In contrast, NiEu2Ge3 has an ML-estimated highest optical mode frequency of 248 wavenumbers. In contrast, BaCe9Co3Ge6B3 has an ML-estimated highest optical mode frequency of 492 wavenumbers. In contrast, AlSn<sub>2</sub>I<sub>5</sub> has an ML-estimated highest optical mode frequency of 259 wavenumbers. In contrast, Gd<sub>2</sub>CuS<sub>4</sub> has an ML-estimated highest optical mode frequency of 349 wavenumbers. In contrast, TaBS<sub>4</sub> has an ML-estimated highest optical mode frequency of 851 wavenumbers.